Within ML-DFT-r2SCAN, tetragonal La2Y3Si2Sn4Pd9 (P4/nmm, No. 129) is found to have a lowest principal unscreened plasma frequency of 2.29 eV.

monoclinic Ga3ZnCo2 (Cm, No. 8) was studied in ML-DFT-r2SCAN, where its lowest principal unscreened plasma frequency equals 2.21 eV.

Within ML-DFT-r2SCAN, rhombohedral Ni3TiTaLa6Ca (R3m, No. 160) is found to have a lowest principal unscreened plasma frequency of 1.67 eV.

Within ML-DFT-r2SCAN, rhombohedral Hf8AsP3O4 (R-3m, No. 166) is found to have a lowest principal unscreened plasma frequency of 2.05 eV.